Ag4TiLi2RbF11 (Pm) by ML-HSE06 hybrid DFT => high-frequency dielectric constant ε∞ 2.58
TeO3 (C2/m) by ML-r²SCAN and r²SCAN+rVV10 => high-frequency dielectric constant ε∞ 3.52
FeF3 (P21/m) by ML-r²SCAN+U and HSE06 => high-frequency dielectric constant ε∞ 2.49
BaTiB2O6 (R-3) by ML-r2SCAN meta-GGA => high-frequency dielectric constant ε∞ (r2SCAN) 3.80